Learned estimates of DFT results for real and hypothetical materials (not calculations):

| Formula | Space group | Case | Theory | Result |
|---|---|---|---|---|
| Cr₃MnP₆Te₂O₂₄ | P1 | - | ML-hybrid DFT (HSE06) | predicted bandgap 2.0 eV |
| Ba3Cu4As4 | C2/m | (601) surface | an ML model of the study of adsorption in HSE06 (starting from r2SCAN's structures) | H adsorption energy (HSE06) -0.4 eV |
| NbTaAl₂Na₄S₁₀ | Pm | (101̄) facet | ML-DFT (r2SCAN) | γ_surf 0.3 J/m2 |
| AuAg₂PS₄ | Fmm2 | - | ML-hybrid DFT (HSE06) | heat of formation -0.2 eV atom⁻¹ |
| Cs₂SiB₄S₉ | C2 | - | ML-r2SCAN and r2SCAN+rVV10 | high-frequency dielectric constant 4.0 |
| Pd2PtCa | P4/mmm | - | ML-DFT (r2SCAN) | intrinsic resistivity at 300 K 14 micro-ohm cm |
| CsTlMo2O8 | P-3m1 | - | ML-GW (G0W0 from r2SCAN) | predicted bandgap 6.0 eV |
| C₄H₁₀Cl₂Fe₂NiO₂ | P2₁/c | - | ML-r2SCAN+rVV10 | electron effective mass m* 27 mₑ |
| In₂AsP (001) with a Ni₂B overlayer | - | - | ML-DFT (r2SCAN) | interface energy 1.1 J/m2 |
| Zr₃ThHf₃N₅ | I4₁/amd | - | ML-DFT (r2SCAN) | bulk modulus 203 GPa |
| B₅As₃Te₂S | Pmm2 | at 300 K | ML-DFT (r2SCAN) | κL (isotopically pure) 78 W/(m·K) |
| DyCsSiS₄ | P2₁2₁2₁ | - | ML-r2SCAN+rVV10 | valence-band hole effective mass 2.0 mₑ |